Properties predicted by machine learning for possibly hypothetical materials (not simulated directly)

Compound; Method; Remark; Ideal work of separation [J m-2]
Tl(0001) on Li3PO4(010) (lithiophosphate structure); ML-r2SCAN+rVV10; this method failed a lab check; 0.34